Estimated by a model fitted to DFT

[estimated hybrid DFT (HSE06)] c-Si, tellurium-manganese pair (Te_Si–Mn_i): E_bind ((Te_Si-Mn_i)^{+1} formed from Te_Si^{+1} + Mn_i^{0}, isolated defects minus complex) = 0.92 eV
[surrogate hybrid DFT (HSE06)] alpha-GaN, cadmium-nitrogen pair (CdGa–NGa): E_bind (Fermi level at the conduction band minimum, isolated defects minus complex) = 0.03 eV
[ML-estimated hybrid DFT (HSE06)] zinc-blende AlAs (F-43m), Sc on Al's site next to interstitial Cu: E_bind (neutral defects, isolated defects minus complex) = 0.26 eV
[surrogate hybrid DFT (HSE06)] alpha-Al2O3 (R-3c), In on Al's site next to Sn on Al's site: E_bind (neutral defects, isolated defects minus complex) = 0.08 eV
[surrogate hybrid DFT (HSE06)] cubic Y2O3 (Ia-3), Mn on Y's site next to W on Y's site: E_bind ((Mn_Y-W_Y)^{+2} formed from Mn_Y^{0} + W_Y^{+2}, isolated defects minus complex) = 1.04 eV
[surrogate hybrid DFT (HSE06)] monoclinic Ga1 In1 O4 Zn1 (P2/m), boron-tin pair (BGa–SnGa), an ordered alloy: E_bind (Fermi level at the valence band maximum, isolated defects minus complex) = -0.08 eV
[ML-predicted hybrid DFT (HSE06)] m-HfO2, arsenic-calcium pair (AsHf–CaHf): E_bind ((As_Hf-Ca_Hf)^{-3} formed from As_Hf^{-1} + Ca_Hf^{-2}, isolated defects minus complex) = -0.07 eV
[estimated hybrid DFT (HSE06)] wurtzite AlN, lithium-manganese pair (LiAl–MnAl): E_bind (neutral defects, isolated defects minus complex) = 1.6 eV
[estimated hybrid DFT (HSE06)] cubic Sc2O3, beryllium-carbon pair (BeSc–CSc): E_bind ((Be_Sc-C_Sc)^{0} formed from Be_Sc^{-1} + C_Sc^{+1}, isolated defects minus complex) = 1.03 eV
[estimated hybrid DFT (HSE06)] cubic C (Fd-3m), aluminum-copper pair (Al_C–Cu_i): E_bind (neutral defects, isolated defects minus complex) = 4.29 eV
[ML-estimated hybrid DFT (HSE06)] CaF2 (Fm-3m), W on Ca's site next to interstitial Cu: E_bind ((W_Ca-Cu_i)^{+4} formed from W_Ca^{+2} + Cu_i^{+2}, isolated defects minus complex) = -1.07 eV
[ML-hybrid DFT (HSE06)] diamond-cubic Ge (Fd-3m), B on Ge's site next to interstitial Cl: E_bind (Fermi level at the conduction band minimum, isolated defects minus complex) = 0.56 eV
[ML-hybrid DFT (HSE06)] alpha-quartz SiO2, carbon-oxygen pair (C_O–O_i): E_bind (neutral defects, isolated defects minus complex) = 4.55 eV
[estimated hybrid DFT (HSE06)] monoclinic ordered Hf0.5Zr0.5O2 (Pc), copper-nitrogen pair (CuHf–NO), an ordered alloy: E_bind ((Cu_Hf-N_O)^{0} formed from Cu_Hf^{-2} + N_O^{+2}, isolated defects minus complex) = 2.39 eV
[estimated hybrid DFT (HSE06)] zinc-blende ZnSe (F-43m), calcium-vacancy pair (CaZn–VSe): E_bind ((Ca_Zn-V_Se)^{-2} formed from Ca_Zn^{0} + V_Se^{-2}, isolated defects minus complex) = 0.64 eV
[ML-hybrid DFT (HSE06)] rhombohedral perovskite LaAlO3, rhenium-vacancy pair (ReLa–VAl): E_bind ((Re_La-V_Al)^{+3} formed from Re_La^{+4} + V_Al^{-1}, isolated defects minus complex) = 1.22 eV